These calculated values have been blurred a little, so none is exact

approximate hybrid DFT (HSE06) predicts that calcium substituting for gallium adjacent to carbon substituting for nitrogen in wurtzite GaN (remark: C_N–Ca_Ga(+4) may not be converged) has an ε(2+/4+) − E_v of 0.33 eV.

approximate hybrid DFT (HSE06) predicts that Si on As's site next to Zn on Ga's site in zinc-blende GaAs (F-43m) has an acceptor ionization energy (-/0) of 0.23 eV.

approximate hybrid DFT (HSE06) gives scandium substituting for magnesium adjacent to gallium substituting for magnesium in rock-salt MgO an acceptor ionization energy (-/0) of 6.52 eV.

approximate hybrid DFT (HSE06) gives lithium at an interstitial site adjacent to lanthanum substituting for hafnium in m-HfO2 an ε(0/+) − E_v of 0.83 eV.

approximate hybrid DFT (HSE06) gives hafnium substituting for lanthanum adjacent to germanium substituting for lanthanum in A-type La2O3 (remark: the host may rearrange around Ge_La–Hf_La(0); the host may rearrange around Ge_La–Hf_La(-2)) an ε(2-/0) − E_v of 4.19 eV.

approximate hybrid DFT (HSE06) gives Si on Sc's site next to Si on Sc's site in cubic Sc2O3 (Ia-3) an ε(2+/3+) − E_v of 0.22 eV.

approximate hybrid DFT (HSE06) gives iron substituting for gallium in β-Ga2O3 an acceptor ionization energy (-/0) of 4.24 eV.

approximate hybrid DFT (HSE06) gives lithium substituting for aluminum adjacent to hafnium substituting for aluminum in wurtzite AlN an acceptor ionization energy (-/0) of 1.42 eV.

approximate hybrid DFT (HSE06) predicts that an oxygen divacancy in cuprite Cu2O has an acceptor ionization energy (-/0) of 2.55 eV.

approximate hybrid DFT (HSE06) predicts that hydrogen at an interstitial site adjacent to magnesium substituting for silicon in beta-N4Si3 (P6_3/m) has an ε(3-/-) − E_v of 5 eV.

approximate hybrid DFT (HSE06) gives phosphorus substituting for germanium adjacent to carbon substituting for silicon in zinc-blende GeSi (ordered mixed crystal) (remark: C_Si–P_Ge(+1) can rearrange into a lower defect; C_Si–P_Ge(0) can rearrange into a lower defect) an ε(0/+) − E_v of 0.04 eV.

approximate hybrid DFT (HSE06) gives copper at an interstitial site adjacent to aluminum substituting for silicon in alpha-quartz O2Si (P3_221) (remark: the host may rearrange around Al_Si–Cu_i(-2)) an ε(2-/0) − E_v of 6.52 eV.

approximate hybrid DFT (HSE06) gives Mg on Al's site next to a vacancy of Al in alpha-Al2O3 (R-3c) (remark: Mg_Al–v_Al(-4) may not be converged; Mg_Al–v_Al can rearrange into a lower defect) an ε(4-/3-) − E_v of 2.41 eV.

approximate hybrid DFT (HSE06) gives carbon substituting for arsenic adjacent to beryllium substituting for boron in cubic AsB (remark: Be_B–C_As(0) may not be converged) an acceptor ionization energy (-/0) of 0.41 eV.

approximate hybrid DFT (HSE06) predicts that titanium substituting for silicon adjacent to chlorine substituting for carbon in 4H-CSi has an acceptor ionization energy (-/0) of 2.81 eV.

approximate hybrid DFT (HSE06) predicts that Mg on Zn's site next to a vacancy of In in InGaZnO4 (P2/m) (an ordered alloy) (remark: the host may rearrange around Mg_Zn–v_In(0); Mg_Zn–v_In(-2) can rearrange into a lower defect; Mg_Zn–v_In can rearrange into a lower defect) has an ε(2-/0) − E_v of 1.37 eV.

approximate hybrid DFT (HSE06) gives a vacancy of O next to interstitial H in monoclinic ZrO2 (P21/c) an ε(2-/-) − E_v of 4.85 eV.

approximate hybrid DFT (HSE06) predicts that an indium vacancy adjacent to silicon substituting for indium in zinc-blende InP (F-43m) (remark: Si_In–v_In can rearrange into a lower defect) has an ε(2-/-) − E_v of 0.84 eV.

approximate hybrid DFT (HSE06) gives yttrium substituting for hafnium adjacent to nitrogen substituting for oxygen in zircon-type HfO4Si (remark: N_O–Y_Hf(+4) may not be converged; the host may rearrange around N_O–Y_Hf(+1); the host may rearrange around N_O–Y_Hf(+4)) an ε(+/4+) − E_v of 1.21 eV.

approximate hybrid DFT (HSE06) gives B on C's site next to a vacancy of C in C (Fd-3m) an ε(0/+) − E_v of 0.85 eV.

approximate hybrid DFT (HSE06) gives aluminum substituting for zinc in cubic TeZn (remark: at or just beyond a band edge in HSE06) an ε(-/+) − E_v of 2.44 eV.

approximate hybrid DFT (HSE06) predicts that scandium substituting for hafnium adjacent to nitrogen substituting for oxygen in monoclinic HfO4Zr (Pc) (ordered mixed crystal) has an ε(2-/0) − E_v of 2.15 eV.

approximate hybrid DFT (HSE06) predicts that a tungsten vacancy adjacent to tantalum substituting for tungsten in 2H-Se2W (P6_3/mmc) has an acceptor ionization energy (-/0) of 0.38 eV.